formula  symmetry  theory  Poisson ratio
Al₄Ni₇RuSb₇  No. 160  ML-r²SCAN  0.30